Machine-learning estimates, not calculations

orthorhombic ScAlN$_2$(110) [wurtzite (10-10)]/cubic NaF(100) interface | surrogate r²SCAN+rVV10 | work per unit area to separate the interface into two free surfaces: 0.91 J m-2
hexagonal HfB$_2$(0001)/α-Ti$_3$SiC$_2$(0001) interface | surrogate r²SCAN+rVV10 | work per unit area to separate the interface into two free surfaces: 8.36 J m-2
face-centered cubic Pb(100)/cubic Ca(100) interface | surrogate r²SCAN+rVV10 | work per unit area to separate the interface into two free surfaces: 1.36 J m-2
rhombohedral As(0001)/rhombohedral Ti$_2$O$_3$(11$\bar{2}$0) interface | surrogate r²SCAN+rVV10 | work per unit area to separate the interface into two free surfaces: 0.51 J m-2
hexagonal Hf$_2$S(0001)/tetragonal PbF$_4$(001) interface | surrogate r²SCAN+rVV10 (remark: this method failed a lab check: work of separation) | work per unit area to separate the interface into two free surfaces: 8.88 J m-2
orthorhombic Cr$_3$C$_2$(001)/tetragonal NbP(103) interface | surrogate r²SCAN+rVV10 | work per unit area to separate the interface into two free surfaces: 3.79 J m-2
B1 MgO(100)/rhombohedral LiRhO$_2$(10$\bar{1}$4) interface | surrogate r²SCAN+rVV10 | work per unit area to separate the interface into two free surfaces: 2.76 J m-2
tetragonal CoPt(101)/monoclinic TaSe$_3$(10$\bar{1}$) interface | surrogate r²SCAN+rVV10 | work per unit area to separate the interface into two free surfaces: 0.88 J m-2
tetragonal TiAl$_3$(001)/hexagonal Mg(0001) interface | surrogate r²SCAN+rVV10 | work per unit area to separate the interface into two free surfaces: 2.21 J m-2
cubic ZrB$_{12}$(100)/tetragonal Ba$_2$OTe(001) interface | surrogate r²SCAN+rVV10 (remark: this method failed a lab check: work of separation) | work per unit area to separate the interface into two free surfaces: 1.09 J m-2
tetragonal TiAlN$_2$(001) [rock salt (100)]/NaCl-type PaAs(100) interface | surrogate r²SCAN+rVV10 | work per unit area to separate the interface into two free surfaces: 1.9 J m-2
NaCl-type PaAs(100)/orthorhombic CaSnO$_3$(010) interface | surrogate r²SCAN+rVV10 (remark: this method failed a lab check: work of separation) | work per unit area to separate the interface into two free surfaces: 2.99 J m-2
Pm-3m Cu3Au(111) on P63mc BeO(10-10) | surrogate r²SCAN+rVV10 (remark: this method failed a lab check: work of separation) | work per unit area to separate the interface into two free surfaces: 1.12 J m-2
cubic Li$_2$Te(111)/B1 NaH(100) interface | surrogate r²SCAN+rVV10 | work per unit area to separate the interface into two free surfaces: 0.34 J m-2
SiC(110) [F$\bar{4}$3m]/cubic GeTe(100) interface | surrogate r²SCAN+rVV10 | work per unit area to separate the interface into two free surfaces: 1.56 J m-2
H-phase Ti$_2$AlN(0001)/tetragonal ZrSiSe(001) interface | surrogate r²SCAN+rVV10 | work per unit area to separate the interface into two free surfaces: 2.69 J m-2